Machine-learning estimates for materials that may not exist:

With ML-r²SCAN, we obtain for Si23.6B6.3La5.3O64.7 glass (remark: a learned potential made the glass) a total dielectric constant (electronic + ionic) of 6.17.
With ML-r²SCAN, we obtain for Si0.571N0.429:H glass (30 at.% H, density 2.366 g/cm³) (remark: a learned potential made the glass) a total dielectric constant (electronic + ionic) of 8.1.
Calculations on In16.1Sn7.9W6.9Ga3.4O65.7 glass with ML-r²SCAN (remark: a learned potential made the glass) yield a total dielectric constant (electronic + ionic) of 15.1.
Calculations on Si35.8Mg5.8O20.4N38 glass with ML-r²SCAN (remark: a learned potential made the glass) yield a total dielectric constant (electronic + ionic) of 7.9.
Calculations on amorphous Ge69Pb13Ti9La9 oxide with ML-r²SCAN (remark: a learned potential made the glass) yield a total dielectric constant (electronic + ionic) of 11.0.
With ML-r²SCAN, we obtain for (Zn0.67Mg0.33)O glass (remark: a learned potential made the glass) a total dielectric constant (electronic + ionic) of 11.0.
With ML-r²SCAN, we obtain for amorphous Al80Sc10Ti10 oxide (remark: a learned potential made the glass) a total dielectric constant (electronic + ionic) of 10.9.
Calculations on Si32.3Ga4.8O44.6N18.2 glass with ML-r²SCAN (remark: a learned potential made the glass) yield a total dielectric constant (electronic + ionic) of 5.71.
With ML-r²SCAN, we obtain for Al18.4Lu16.4Ti4.3O60.9 glass (remark: a learned potential made the glass) a total dielectric constant (electronic + ionic) of 12.9.
Calculations on amorphous Si47Mg20Ni20Pb13 oxynitride with 18% N with ML-r²SCAN (remark: a learned potential made the glass) yield a total dielectric constant (electronic + ionic) of 9.6.
Calculations on amorphous Sb59As9Se32 with ML-r²SCAN (remark: a learned potential made the glass) yield a total dielectric constant (electronic + ionic) of 39.1.
Calculations on Hf29.5Ti6.5O48N16 glass with ML-r²SCAN (remark: a learned potential made the glass) yield a total dielectric constant (electronic + ionic) of 23.9.
Calculations on amorphous Ir68Bi32 oxide with ML-r²SCAN (remark: a learned potential made the glass) yield a total dielectric constant (electronic + ionic) of 19.1.
Calculations on amorphous Ta24Sn19Se41Te16 with ML-r²SCAN (remark: a learned potential made the glass) yield a total dielectric constant (electronic + ionic) of 24.9.
Calculations on W11.46Ta8.46Nb6.55Pb0.82O72.71 glass with ML-r²SCAN (remark: a learned potential made the glass) yield a total dielectric constant (electronic + ionic) of 15.2.
Calculations on amorphous Al51Zr24P18La7 oxide with ML-r²SCAN (remark: a learned potential made the glass) yield a total dielectric constant (electronic + ionic) of 11.3.